Rough figures, taken from calculations and perturbed at random

According to approximate hybrid DFT (HSE06), a pair made of a vacancy on the boron sublattice and a substitutional oxygen impurity at the nitrogen site in h-boron nitride (remark: v_B can rearrange into a lower defect) has a binding energy of the complex (O_N^{+1} + V_B^{-2} ⇌ (O_N-V_B)^{-1}, positive if bound) of 5.34 eV.